* Zr3Ni on amorphous Al2O3 with 4.5 O/nm² between them: ML-r2SCAN meta-GGA (remark: a learned potential made the glass) unrelaxed interfacial separation energy per unit area 3.02 J m⁻²
* HfO₂/ScHf interface: ML-r2SCAN meta-GGA (remark: a learned potential made the glass) unrelaxed interfacial separation energy per unit area 4.02 J m⁻²
* ZrO₂/Os₃Tc interface: ML-r2SCAN meta-GGA (remark: a learned potential made the glass) unrelaxed interfacial separation energy per unit area 2.46 J m⁻²
* HfO₂/MgLa interface, interfacial oxygen 4.5 nm⁻²: ML-r2SCAN meta-GGA (remark: a learned potential made the glass) unrelaxed interfacial separation energy per unit area 3.28 J m⁻²